Surrogate-model predictions for possibly hypothetical materials

Q: What does ML-DFT-HSE06 give for ordered CdIn₄Sb₄Te₀.₅Se₀.₅ (space group P1̄)?
A: The estimated energy gap is 0.4 eV.

Task: estimate the ML-DFT-HSE06 result for SrPtSiO₅ (space group C2/c).
Answer: estimated energy gap 1.8 eV

Q: What does ML-DFT-HSE06 give for Na₂AlNbO₅ (space group Cc)?
A: The estimated energy gap is 4.2 eV.

Task: estimate the ML-DFT-HSE06 result for Cs₂Zn₂Au₂Se₅ (space group P2/c).
Answer: estimated energy gap 2.1 eV

Q: What does ML-DFT-HSE06 give for LiAg₂VO₄ (space group P4₂/mcm)?
A: The estimated energy gap is 2.8 eV.

Q: What does ML-DFT-HSE06 give for Li₄Be₃O₅ (space group Cmcm)?
A: The estimated energy gap is 7.5 eV.

Task: estimate the ML-GW (G₀W₀@r²SCAN) result for MgCa₇O₈ (space group Cm).
Answer: estimated energy gap 6.4 eV

Task: estimate the ML-HSE06+D3 result for Sb₂SeS₂ (space group R3m).
Answer: estimated energy gap 0.8 eV

Task: estimate the ML-DFT-HSE06 result for PdTaF6 (space group I4/mmm).
Answer: estimated energy gap 2.6 eV

Q: What does ML-G0W0 with spin-orbit coupling give for AgZn3InS5 (space group P1)?
A: The estimated energy gap is 2.6 eV.

Task: estimate the ML-G0W0 with spin-orbit coupling result for Sr3ZrSe5 (space group Pmma).
Answer: estimated energy gap 1.9 eV

Task: estimate the ML-DFT-HSE06 result for Tm₃B₅O₁₂ (space group Pmna) (remark: 4f levels left out).
Answer: estimated energy gap 7.3 eV

Q: What does ML-DFT-HSE06 give for SrMgAg2F6 (space group P21/c)?
A: The estimated energy gap is 4.2 eV.

Q: What does ML-DFT-HSE06 give for K₂SnP₂S₆ (space group P3̄)?
A: The estimated energy gap is 1.9 eV.

Task: estimate the ML-DFT-HSE06 result for Ga₁₅Se₂S₃I₁₅Br₂₀ (space group P1).
Answer: estimated energy gap 3.1 eV

Task: estimate the ML-DD-RSH-CAM result for NaAlO2 (space group P41212).
Answer: estimated energy gap 8.3 eV

Q: What does ML-DFT-HSE06 give for AgZnCr₄S₈ (space group F4̄3m)?
A: The estimated energy gap is 0.0 eV.

Task: estimate the ML-DFT-HSE06 result for NdBi2O4I (space group P4/mmm) (remark: 4f levels left out).
Answer: estimated energy gap 2.1 eV

Q: What does ML-DFT-HSE06 give for ordered Sr₃.₅Ca₃.₅MgGa₃ (space group P4mm)?
A: The estimated energy gap is 0.0 eV.

Q: What does ML-DFT-HSE06 give for Rb₄Ni₃MnF₁₂ (space group Im3̄m)?
A: The estimated energy gap is 5.0 eV.

Q: What does ML-DFT-HSE06 give for Y5Am2Al5O18 (space group Cc)?
A: The estimated energy gap is 2.9 eV.

Q: What does ML-DFT-HSE06 give for CaGa2Br8 (space group C2/m)?
A: The estimated energy gap is 4.3 eV.

Task: estimate the ML-DFT-HSE06 result for Ta₂O₅ (space group Imma).
Answer: estimated energy gap 4.2 eV

Q: What does ML-G0W0 with spin-orbit coupling give for LuFe7Sb8O32 (space group C2)?
A: The estimated energy gap is 3.1 eV.